Estimates for ideal, clean interfaces

Within ML-r2SCAN+rVV10, Li (111) on Li3P (0001) (remark: this method failed a lab check: work of separation) is found to have a work per unit area to separate the interface into two free surfaces of 0.8 J m⁻².
TiSi2 (010) (Fddd) on Ni2B (211) was studied in ML-r2SCAN+rVV10, where its work per unit area to separate the interface into two free surfaces equals 3.6 J m⁻².
Pt2Si3 (0001) on ZrW2 (111) was studied in ML-r2SCAN+rVV10, where its work per unit area to separate the interface into two free surfaces equals 4.5 J m⁻².
Within ML-r2SCAN+rVV10, Sn (101) on TmMg (100) is found to have a work per unit area to separate the interface into two free surfaces of 2.5 J m⁻².
K2PtS2 (001) on SrF2 (111) was studied in ML-r2SCAN+rVV10, where its work per unit area to separate the interface into two free surfaces equals 0.3 J m⁻².
Within ML-r2SCAN+rVV10, Pm-3m YPt3(100) on I4/mmm Ba2ZnN2(001) (remark: this method failed a lab check: work of separation) is found to have a work per unit area to separate the interface into two free surfaces of 2.3 J m⁻².
GdScO3 (100) on Cu3TaSe4 (110) was studied in ML-r2SCAN+rVV10, where its work per unit area to separate the interface into two free surfaces equals 0.9 J m⁻².
Within ML-r2SCAN+rVV10, Cu (110) on Nb3B2 (100) is found to have a work per unit area to separate the interface into two free surfaces of 3.8 J m⁻².
Within ML-r2SCAN+rVV10, F-43m InAs(110) on F-43m CdS(110) is found to have a work per unit area to separate the interface into two free surfaces of 1.2 J m⁻².
Sb(0001) on YB2(10−11) (aluminium diboride structure) was studied in ML-r2SCAN+rVV10 (remark: this method has passed no lab check, and failed one on pairs that react), where its reversible work per unit area to separate the interface into two free surfaces equals 1.2 J m⁻².
P63/mmc Hf(10-10) on Ibam Ti6Ge5(010) was studied in ML-r2SCAN+rVV10, where its work per unit area to separate the interface into two free surfaces equals 3.6 J m⁻².
NbAs2 (20-1) on Pt2Si (112) was studied in ML-r2SCAN+rVV10, where its work per unit area to separate the interface into two free surfaces equals 2.1 J m⁻².
Within ML-r2SCAN+rVV10, Pm-3m YMg(111) on P42/mnm RuO2(101) is found to have a work per unit area to separate the interface into two free surfaces of 7.1 J m⁻².
Fd-3m NdPt2(111) on I4/mcm Pt3Ge(101) was studied in ML-r2SCAN+rVV10, where its work per unit area to separate the interface into two free surfaces equals 4 J m⁻².
Within ML-r2SCAN+rVV10, TmMg (100) on CoPt (001) is found to have a work per unit area to separate the interface into two free surfaces of 4.5 J m⁻².
Within ML-r2SCAN+rVV10, ZrSe2 (0001) on c-BN (110) is found to have a work per unit area to separate the interface into two free surfaces of 0.3 J m⁻².
Within ML-r2SCAN+rVV10, AcH2 (110) on Ti2AlC (0001) is found to have a work per unit area to separate the interface into two free surfaces of 1.4 J m⁻².
Within ML-r2SCAN+rVV10, Ru2Si (001) on RuAl (100) is found to have a work per unit area to separate the interface into two free surfaces of 5 J m⁻².
Fd-3m TiW(111) [bcc (111)] on R-3m NaHoS2(0001) was studied in ML-r2SCAN+rVV10 (remark: this method failed a lab check: work of separation), where its work per unit area to separate the interface into two free surfaces equals 1.6 J m⁻².
Be (0001)/BaWO4 (001) (scheelite structure) was studied in ML-r2SCAN+rVV10 (remark: this method failed a lab check: a work of adhesion's change between two substrates), where its reversible work per unit area to separate the interface into two free surfaces equals 0.5 J m⁻².
Within ML-r2SCAN+rVV10, Nb2B3 (010) on Cs2HgO2 (001) (remark: this method failed a lab check: work of separation) is found to have a work per unit area to separate the interface into two free surfaces of 0.4 J m⁻².
Nb (110)/TiB (101) (FeB structure) was studied in ML-r2SCAN+rVV10 (remark: this method has passed no lab check, and failed one on pairs that react), where its reversible work per unit area to separate the interface into two free surfaces equals 5.2 J m⁻².
Pm-3m YZn(110) on P63/mcm Ta5N6(10-10) was studied in ML-r2SCAN+rVV10, where its work per unit area to separate the interface into two free surfaces equals 3.6 J m⁻².
Ta4AlC3 (0001) on TmIn3 (110) was studied in ML-r2SCAN+rVV10, where its work per unit area to separate the interface into two free surfaces equals 3 J m⁻².